Estimates for ideal, clean interfaces

Calculations on a film of Ga(010) on Ga-terminated Ti2GaC(0001) with ML-estimated r2SCAN+rVV10 (remark: this method has passed no lab check, and failed one on pairs that react) yield an ideal work of separation of 2.13 J/m².

With ML-estimated r2SCAN+rVV10, we obtain for the Mo3Al2C(100)/Ti3InN(100) interface an ideal work of separation of 4.7 J/m².